ML estimates for possibly hypothetical materials (not first-principles results)

We ran ML-r2SCAN with HSE06's shift on a-GaGeTe (atomic ratio Ga:Ge:Te = 6:10:84) (remark: a learned potential made the glass; this method failed a lab check) and found that its predicted Tauc bandgap Eg is 0.59 eV.
We ran ML-r2SCAN+rVV10 on Ag(111) on Si-ended La2SiO5(010) (X1 oxyorthosilicate structure) (remark: this method failed a lab check) and found that its ideal work of separation is 0.64 J m⁻².
We ran ML-r2SCAN+rVV10 on the (113) surface of Cs6Pa2WS20 (space group Amm2) and found that its valence band maximum below the vacuum level is 4.25 eV.
We ran ML-r²SCAN on the (001) surface of Au3CaAl2 (space group P4/mmm) and found that its workfunction is 2.52 eV.
When AlSc on amorphous ZrO2 is calculated with ML-r²SCAN (remark: a learned potential made the glass), the unrelaxed work of adhesion is 3.66 J m⁻².
When migration of the oxygen vacancy in stannic oxide (space group Pbca) (ion charge: -2, path: the easiest) is calculated with ML-r2SCAN on a learned potential's paths, the migration energy ΔEm is 1.03 eV.
When AlRbCs2P2 (space group Ibam) is calculated with ML-HSE, the predicted band gap is 1.66 eV.
We ran an ML model of a dielectric-dependent hybrid with spin–orbit coupling on BaZrO3/LaInO3 on PbSnO3(001) (remark: this method failed a lab check) and found that its VBM of BaZrO3 relative to LaInO3 is -0.53 eV.
When ZrRu on top of GaP(001) is calculated with ML-r2SCAN with HSE06 band edges (remark: this method failed a lab check), the n-SBH is 0.97 eV.
We ran ML-r2SCAN+rVV10 on amorphous Ta64Si34P2 oxide (remark: a learned potential made the glass) and found that its modulus of elasticity in tension is 78 GPa.
When Ga2In3Au8 (space group C2/m) is calculated with ML-r²SCAN, the predicted band gap is 0.00 eV.
When Cs2YScTe4 (space group P2/m) is calculated with ML-r2SCAN+rVV10, the hole effective mass is 0.51 m0.
When Ac3S4 (space group I4/mmm) is calculated with ML-r2SCAN, quasi-harmonic to first order, the r²SCAN orientation-averaged coefficient of linear thermal expansion at room temperature is 9.2 ×10⁻⁶ K⁻¹.
We ran ML-r²SCAN on Ba6Pd2S (space group Fm-3m) and found that its ħω_p (r²SCAN) is 1.95 eV.
We ran ML-r2SCAN+rVV10 on the Os(10-10)/single-layer Bi2Te3 contact and found that its rigid work of separation is 3.21 J m⁻².
When amorphous Zr44Si43Ba13 oxide is calculated with ML-r2SCAN+rVV10 (remark: a learned potential made the glass), the modulus of elasticity in tension is 82 GPa.
We ran ML-r2SCAN, without spin-orbit coupling, averaged at 300 K, over all directions on Mg7V9Zn7Ni2O34 (space group C2/m) and found that its average hole effective mass is 10.9 m0.
When the (1-10) facet of CaAsBi2 (space group P-1) is calculated with ML-r²SCAN, the workfunction is 3.94 eV.
When Ho3BiOPd (space group Imm2) is calculated with ML-r2SCAN+rVV10, the shear modulus μ is 35.3 GPa.
We ran ML-r2SCAN+rVV10 on AlInAs2(100) [zincblende (110)] with a HoHg(110) overlayer, lattice match 2 (remark: this method failed a lab check) and found that its ideal work of separation is 1.78 J m⁻².
When a neutral iron monovacancy (V_Fe) in FeIn3Ho28I48 (space group R-3) (Fe-rich) is calculated with ML-r2SCAN+rVV10, the formation energy E_f is 0.94 eV.
When the (11-20) facet of Ni9MgY2 (space group R3m) is calculated with ML-r²SCAN, the workfunction is 3.90 eV.
When Mg9In2Si4Pd2Rh4 (space group Amm2) is calculated with ML-r²SCAN, the plasma energy is 3.94 eV.
When Bi2AgKF8 (space group R-3) is calculated with ML-r2SCAN+rVV10, the predicted band gap is 3.92 eV.
We ran ML-HSE06 with spin–orbit coupling on In0.0625Ga0.9375As0.9375P0.0625/GaP0.5625Sb0.4375 on GaAs(110) (remark: this method failed a lab check) and found that its VBM of In0.0625Ga0.9375As0.9375P0.0625 relative to GaP0.5625Sb0.4375 is -0.32 eV.
We ran an ML model of a dielectric-dependent hybrid with spin–orbit coupling on the La0.5Bi0.5Al0.5Lu0.5O3/PbZrO3 heterojunction on a (001) SrTiO3 substrate (remark: this method failed a lab check) and found that its CBM of PbZrO3 relative to La0.5Bi0.5Al0.5Lu0.5O3 is -0.41 eV.
When Ta3B4 on AlGaAs2(001) is calculated with ML-r²SCAN, the interface energy is 1.77 J m⁻².
We ran ML-r²SCAN on NbZrSrBaO6 (space group F-43m) and found that its ΔEf is -3.32 eV/atom.
When a Ru3Pd/amorphous SiO2 stack is calculated with ML-r²SCAN (remark: a learned potential made the glass), the unrelaxed work of adhesion is 0.58 J m⁻².
We ran ML-r²SCAN on Al2Pt4TiHf (space group P4/mmm) and found that its shear modulus μ is 44.9 GPa.
When F on S's site in MgZn2S3 (space group Imm2) (in the growth that favours it most) is calculated with ML-r2SCAN with HSE06 band edges (remark: further charges may be stable), the formation energy ΔEf with the Fermi level at the center of the bandgap is 1.19 eV.
When the Sc(0001)/single-layer HfSe2 contact is calculated with ML-r2SCAN+rVV10 with HSE06 band edges (remark: this method failed a lab check), the n-SBH is 0.16 eV.